Estimates, from a fitted model

# ML-estimated bandgap [electronvolts]; ML-estimated average atomic volume [Å³]; ML-estimated melting point [K]
NbTiNdO6: 3.5 12.72 1992
HGd0.97Pr0.03S2: 2.9 18.36 1239
K0.05Cs1.95In2Cl6: 2.9 32.3 708
Cd0.38Hg0.62S: 1.4 25.0 1179
orthorhombic ordered TlSe0.5S1.5 (Pnma, no. 62): 1.7 26.5 659
CH6NGeI3: 1.6 19.19 493
As2SI2O11: 3.4 14.89 698
Pd2CS3: 1.6 17.63 881
Fe4Co3EuO12: 1.2 9.98 1691
Cd9Cs6Ca6ZrTe20: 1.9 36.7 1201
ZnSi2Se4: 2.6 24.7 958
Si0.4Cu2Sn0.6S3: 1.4 19.14 1143
ZrNi0.9Ag0.1Sn: 0.45 19.19 1661
InHoO3: 3.7 13.90 2361
PbW2CuO7: 2.1 13.32 1280
Cu0.25Ag4.75PS4Cl2: 2.6 21.4 835
K2B5SmO11: 5.2 13.20 1220
In3Mn3EuO12: 2.0 11.07 1741
monoclinic Cu3Ta2As0.7In0.3Se11 (Cc, no. 9): 1.1 24.3 1015
ordered TlAl0.5Ga0.5Te2: 1.1 30.6 1060
cubic Ba4As2.34Sb0.26 (I-43d, no. 220): 0.8 37.0 1595
RbWCu2S4: 2.3 24.0 1105
ScYBa3S6: 2.6 26.4 1888
PIS: 2.3 29.2 509